Approximate values: calculated results with some random noise added.

Within the approximate r2SCAN+rVV10 with HSE06 band edges approximation, the valence band lineup (B measured from GeS) for the B(10-11) [R-3m]/GeS(100) [Pnma] heterojunction takes the value 1.39 eV.
Approximate r2SCAN+rVV10 with HSE06 band edges puts the valence band lineup (BN measured from Li2CeN2) for the BN(110) [F-43m]/Li2CeN2(10-11) [P-3m1] heterojunction at about -1.81 eV.
Turning to the AlGaAs2(100) [P-4m2] [zincblende (110)]/TiPtGe(100) [F-43m] heterojunction, the approximate r2SCAN+rVV10 with HSE06 band edges valence band lineup (AlGaAs2 measured from TiPtGe) amounts to -0.4 eV.
Density functional theory with approximate r2SCAN+rVV10 with HSE06 band edges puts the valence band lineup (Sr3Sn2O7 measured from ZrO2) for the Sr3Sn2O7(100) [Cmcm]/ZrO2(001) [P4_2/nmc] heterojunction at about 0.48 eV.
[approximate r2SCAN+rVV10 with HSE06 band edges] The valence band lineup (ScN measured from NiF2) for the ScN(100) [Fm-3m]/NiF2(110) [P4_2/mnm] heterojunction is about 3.79 eV.
In the approximate r2SCAN+rVV10 with HSE06 band edges description of P3221 SiO2(01-11) on Pmc21 ScAlN2(110) [wurtzite (10-10)], the valence band lineup (SiO2 measured from ScAlN2) is -3.16 eV.
Going by approximate r2SCAN+rVV10 with HSE06 band edges, the valence band lineup (ScN measured from BaMg2Bi2) for the ScN(100) [Fm-3m]/BaMg2Bi2(10-11) [P-3m1] heterojunction should be about -1.58 eV.
In the approximate r2SCAN+rVV10 with HSE06 band edges description of the PbTe(100) [Fm-3m]/BaAgP(10-10) [P6_3/mmc] heterojunction, the valence band lineup (PbTe measured from BaAgP) is about -0.8 eV.
In this work, the valence band lineup (TiO2 measured from ZnF2) for the TiO2(101) [I4_1/amd]/ZnF2(100) [P4_2/mnm] heterojunction at the approximate r2SCAN+rVV10 with HSE06 band edges level is about 1.5 eV.
Going by approximate r2SCAN+rVV10 with HSE06 band edges, the valence band lineup (Bi2O2Se measured from Sb2Te3) for the Bi2O2Se(103) [I4/mmm]/Sb2Te3(0001) [R-3m] heterojunction should be -1.10 eV.
Evaluating the valence band lineup (Bi2Te2Se measured from Sb2Te3) for the Bi2Te2Se(0001) [R-3m]/Sb2Te3(0001) [R-3m] heterojunction with approximate r2SCAN+rVV10 with HSE06 band edges gives -0.8 eV.
Checked the approximate r2SCAN+rVV10 with HSE06 band edges valence band lineup (TlAlF4 measured from AlN) for the TlAlF4(001) [P4/mmm]/AlN(11-20) [P6_3mc] heterojunction and got -0.33 eV.
